Values estimated by a neural network for real and hypothetical materials:

Compound & Theory & Remark & Interfacial work of separation [J m⁻²] \\
\hline
Cd(0001)/rock salt-type LiCl(001) & ML-r2SCAN+rVV10 & this method failed a lab check & 0.26 \\